Surrogate-model predictions

We ran estimated r2SCAN+rVV10 on the Gd$_{2}$BiO$_{2}$ (103) [I4/mmm]/ZrSi (010) [Cmcm] interface and found that its work of separation is 1.4 J/m2.

We ran estimated r2SCAN+rVV10 on the CoSi$_{2}$ (111) [Fm$\bar{3}$m]/Sr (10$\bar{1}$1) [P6$_{3}$/mmc] interface and found that its work of separation is 2.23 J/m2.

We ran estimated r2SCAN+rVV10 on P4/mmm FeNi(001) on R-3m PtTe(0001) and found that its work of separation is 1.67 J/m2.

We ran estimated r2SCAN+rVV10 on the MoO$_{2}$ (100) [P4$_{2}$/mnm]/Al$_{2}$Ge$_{2}$O$_{7}$ (11$\bar{1}$) [C2/c] interface (remark: this method failed a lab check: work of separation) and found that its work of separation is 0.6 J/m2.

When the ScGe$_{2}$ (010) [Cmcm]/Co$_{2}$Si (001) [Pnma] interface is calculated with estimated r2SCAN+rVV10, the work of separation is 3.73 J/m2.

We ran estimated r2SCAN+rVV10 on Pm-3m TmIn3(110) on Fm-3m ScB12(110) and found that its work of separation is 2.61 J/m2.

We ran estimated r2SCAN+rVV10 on the Al (110) [Fm$\bar{3}$m]/CdSiAs$_{2}$ (110) [I$\bar{4}$2d] interface (remark: this method failed a lab check: work of separation) and found that its work of separation is 1.05 J/m2.

When the YSi$_{2}$ (101) [I4$_{1}$/amd]/ZnGa$_{2}$Se$_{4}$ (001) [I$\bar{4}$] interface is calculated with estimated r2SCAN+rVV10 (remark: this method failed a lab check: work of separation), the work of separation is 1.84 J/m2.

We ran estimated r2SCAN+rVV10 on the LaAlO$_{3}$ (110) [Pm$\bar{3}$m]/AlP (110) [F$\bar{4}$3m] interface and found that its work of separation is 2.15 J/m2.

We ran estimated r2SCAN+rVV10 on the Ti$_{5}$Al$_{2}$C$_{3}$ (0001) [R$\bar{3}$m]/CdAs$_{2}$ (100) [I4$_{1}$22] interface (remark: this method failed a lab check: work of separation) and found that its work of separation is 3.21 J/m2.

We ran estimated r2SCAN+rVV10 on Pna21 BeSiN2(100) on Pnma TlAgTe(101) and found that its work of separation is 1.04 J/m2.

We ran estimated r2SCAN+rVV10 on the Zr (0001) [P6$_{3}$/mmc]/PrMg (110) [Pm$\bar{3}$m] interface and found that its work of separation is 2.29 J/m2.

We ran estimated r2SCAN+rVV10 on the SrAg$_{5}$ (0001) [P6/mmm]/Bi$_{2}$O$_{2}$Se (112) [I4/mmm] interface (remark: this method failed a lab check: work of separation) and found that its work of separation is 1.41 J/m2.

When the LuPd (110) [Pm$\bar{3}$m]/Mn$_{5}$Ge$_{3}$ (10$\bar{1}$0) [P6$_{3}$/mcm] interface is calculated with estimated r2SCAN+rVV10, the work of separation is 2.47 J/m2.

When the HoRh (110) [Pm$\bar{3}$m]/LaSF (001) [P4/nmm] interface is calculated with estimated r2SCAN+rVV10 (remark: this method failed a lab check: work of separation), the work of separation is 1.58 J/m2.

When an Al (111) coating on MoN (10$\bar{1}$1) is calculated with estimated r2SCAN+rVV10 (remark: this method has passed no lab check, and failed one on pairs that react), the work of separation is 2.97 J/m2.

We ran estimated r2SCAN+rVV10 on P63/mcm Zr5Si3(10-10) on Fd-3m LaRu2(100) and found that its work of separation is 3.51 J/m2.

We ran estimated r2SCAN+rVV10 on the GaAs (110) [F$\bar{4}$3m]/CaCN$_{2}$ (11$\bar{2}$0) [R$\bar{3}$m] interface and found that its work of separation is 0.81 J/m2.

When the TiC (100) [Fm$\bar{3}$m]/NbAu$_{2}$ (11$\bar{2}$0) [P6/mmm] interface is calculated with estimated r2SCAN+rVV10, the work of separation is 2.69 J/m2.

When the RuO$_{2}$ (100) [P4$_{2}$/mnm]/YPo (100) [Fm$\bar{3}$m] interface is calculated with estimated r2SCAN+rVV10, the work of separation is 3.01 J/m2.

We ran estimated r2SCAN+rVV10 on the Zr$_{3}$Al$_{3}$C$_{5}$ (0001) [P6$_{3}$/mmc]/Li$_{3}$As (0001) [P6$_{3}$/mmc] interface (remark: this method failed a lab check: work of separation) and found that its work of separation is 1.02 J/m2.

When Fm-3m TbAs(100) on P42/mnm MgF2(101) is calculated with estimated r2SCAN+rVV10 (remark: this method failed a lab check: work of separation), the work of separation is 0.63 J/m2.

When the Hf$_{5}$Te$_{4}$ (110) [I4/m]/Nb$_{3}$Te (100) [Pm$\bar{3}$n] interface is calculated with estimated r2SCAN+rVV10, the work of separation is 1.87 J/m2.

We ran estimated r2SCAN+rVV10 on the C (0001) [P6$_{3}$/mmc]/LuRh$_{2}$ (100) [Fd$\bar{3}$m] interface and found that its work of separation is 1.02 J/m2.

We ran estimated r2SCAN+rVV10 on the CdSe (10$\bar{1}$0) [P6$_{3}$mc]/TlAgTe (001) [Pnma] interface and found that its work of separation is 0.46 J/m2.

When a CuPd (110) coating on MgGa$_{2}$O$_{4}$ (001) is calculated with estimated r2SCAN+rVV10 (remark: this method failed a lab check: a work of adhesion's change between two substrates), the work of separation is 1.03 J/m2.

When the Ni$_{2}$Si (001) [Pnma]/TiIr$_{3}$ (111) [Pm$\bar{3}$m] interface is calculated with estimated r2SCAN+rVV10, the work of separation is 4.61 J/m2.

When Fd-3m YRh2(110) on P-31m Ta2N(10-10) is calculated with estimated r2SCAN+rVV10, the work of separation is 3.97 J/m2.

We ran estimated r2SCAN+rVV10 on the Nb$_{2}$AlC (0001) [P6$_{3}$/mmc]/Ir (100) [Fm$\bar{3}$m] interface and found that its work of separation is 7.07 J/m2.

We ran estimated r2SCAN+rVV10 on the TiC (100) [Fm$\bar{3}$m]/TiO (201) [C2/m] interface and found that its work of separation is 3.04 J/m2.

When the Al (111) [Fm$\bar{3}$m]/Ba$_{5}$Nb$_{4}$O$_{15}$ (0001) [P$\bar{3}$m1] interface is calculated with estimated r2SCAN+rVV10 (remark: this method failed a lab check: work of separation), the work of separation is 0.91 J/m2.

When a Ce (001) coating on La$_{2}$SiO$_{5}$ ($\bar{1}$01) is calculated with estimated r2SCAN+rVV10 (remark: this method failed a lab check: a work of adhesion's change between two substrates), the work of separation is 1.19 J/m2.